Predictions of a model fitted to DFT for known or invented materials (not calculations).

## melt-quenched amorphous Si-Sr-O-N (cation ratio Si:Sr = 91:9, N/(N+O) = 0.17)
an ML model of a learned potential results
mass per unit volume: 2.6 g/cm3

## amorphous Ti80S20 oxide
an ML model of a learned potential results
mass per unit volume: 3.9 g/cm3

## amorphous Si8V5Se87
an ML model of a learned potential results
mass per unit volume: 3.9 g/cm3

## amorphous Al71As29 oxide
an ML model of a learned potential results
mass per unit volume: 3.3 g/cm3